{"compound": "BaLa2O4", "space_group": "Pnma", "system": "H on O's site, in the growth that favours it most", "method": "ML-r2SCAN with HSE06 band edges", "remark": "further charges may be stable", "formation energy with the Fermi level at midgap [eV]": -0.5}
{"compound": "BaB2C16", "space_group": "#12", "system": "(311) slab", "method": "ML-r2SCAN meta-GGA", "work function Φ [eV]": 3.8}
{"compound": "a-Ge54Te30Se16", "method": "ML-r2SCAN meta-GGA", "remark": "a learned potential made the glass", "εs": 28}
{"compound": "PuHo6O12", "space_group": "#148", "system": "Y_Ho", "method": "ML-HSE06 hybrid DFT", "remark": "further charges may be stable; 4f levels left out", "(1+/0) charge transition level above the VBM [eV]": 0.4}